At the ML-r²SCAN level, Al1 Ca1 H1 Si1 in No. 156 shows a largest longitudinal piezoelectric voltage constant of 80 mV m/N.
According to ML-r²SCAN, Bi1 O6 Ra2 Sb1 in No. 148 has an effective mass of the hole polaron of 1.78 mₑ.
According to ML-r²SCAN, Cd1 O7 Pt3 in No. 31 has a cohesive energy of the solid of 4.19 eV/atom.
At the ML-r2SCAN shifted to the HSE06 gap + SOC level, Mg1 Np1 O6 Y1 in No. 163 shows an ordinary refractive index at 589 nm of 2.24.
At the ML-r²SCAN level, CsK3Co8Se12 in Cmcm shows a crystallographic density Dx of 4.50 g cm⁻³.
At the ML-r²SCAN level, As4 Mn7(110) surface in No. 44 shows a mean in-plane tensile surface stress of 0.91 N/m.
According to ML-r²SCAN, Cu4 Ge1 P10 in No. 160 has a valence-band hole effective mass within the ab plane of 0.49 mₑ.
According to ML-r²SCAN, Cu2 Na2 Se4 Ti1 in No. 132 has a Young's modulus E of 41.7 GPa.
According to ML-r²SCAN, Pt5 Zn7 in No. 12 has a minimum unscreened plasma energy over polarizations of 4.73 eV.
At the ML-r²SCAN level, La3Au4Al4 in Immm shows an Im ε_inter at ħω = 1.5 eV of 18.2.
According to ML-r²SCAN, Ca1 La2 P9 in No. 123 has an Im ε_inter at ħω = 3 eV of 11.7.
At the ML-r²SCAN level, Al20 Co7 Ga4 Mn4 Sc7 in No. 1 shows an absorption cross section per particle volume (C_abs/V) for a small sphere immersed in water, 400 to 700 nm of 12.9 μm²/μm³.